Estimates, from a fitted model

compound | ML-estimated mean atomic volume [Å³]
monoclinic CsP2HO6 (space group P2_1/c) = 15.3
TbSmO3 = 14.5
NaAgS = 20
Co3Ge4 = 13.9
K2PdS2O6 = 16.3
Eu7Ni44As23 = 14.1
K3NiAs3C3O4 = 21
monoclinic MoV2O7 (space group P2_1/c) = 13.2
BaAgSbSe3 = 28
cubic Mo3PdN (space group Pm-3m) = 13.2
tetragonal LiCu2S2 (space group I4_1/amd) = 15.7
AgBi(AsSe3)2 = 25
Ti4Co7P6O24 = 11.4
AlCoSnN3 = 11.9
Na2MnSe2O8 = 13.5
H4CrLi2O3 = 8.7